Estimates for ideal, clean interfaces

Q: What does ML-r2SCAN+rVV10 give for aluminium diboride-structured MgB2(10−11) with a Cd(0001) overlayer (remark: this method has passed no lab check, and failed one on pairs that react)?
A: The work of separation is 1.22 J/m².

Q: What does ML-r2SCAN+rVV10 give for Pm-3m Rb3AuO(110) on P-43m Cu3NbSe4(110)?
A: The work of separation is 1.29 J/m².

Q: What does ML-r2SCAN+rVV10 give for cubic InAs(110) deposited on cubic SrS(100)?
A: The work of separation is 0.5 J/m².

Q: What does ML-r2SCAN+rVV10 give for rock salt-structured KCl(001) with a Ni(001) overlayer (remark: this method failed a lab check: a work of adhesion's change between two substrates)?
A: The work of separation is 0.49 J/m².